According to ML-r²SCAN with HSE06 band edges, a terbium-for-gadolinium substitution in Li₃Gd(BO₃)₂ (space group P2₁/c, no. 14) (in the growth that favours it most) (remark: further charges may be stable) has a formation energy (E_F = E_g/2) of 0.11 eV.
At the ML-r²SCAN with HSE06 band edges level, a tin-on-magnesium antisite in chalcopyrite MgSnP₂ (in the growth that favours it most) (remark: further charges may be stable) shows a formation energy (E_F = E_g/2) of 0.66 eV.
According to ML-r²SCAN+rVV10 with HSE06 band edges, a tellurium-on-strontium antisite in SrGe₇Te₈ (space group R3m, no. 160) (in the growth that favours it most) (remark: further charges may be stable) has a formation energy (E_F = E_g/2) of 0.79 eV.
At the ML-r²SCAN with HSE06 band edges level, interstitial H in Y3Ta3Bi4O18 (space group P21/c) (in the growth that favours it most) (remark: further charges may be stable) shows a formation energy (E_F = E_g/2) of 0.35 eV.